These calculated values have been blurred a little, so none is exact

According to approximate HSE06, the Al vacancy (V_Al) in α-Al2O3 [R-3c] (remark: v_Al can rearrange into a lower defect) has a (0/−1) acceptor level above the valence band of 1.82 eV. At the approximate HSE06 level, Mg on Sc's site in cubic Sc2O3 [Ia-3] shows a (0/−1) acceptor level above the valence band of 0.42 eV.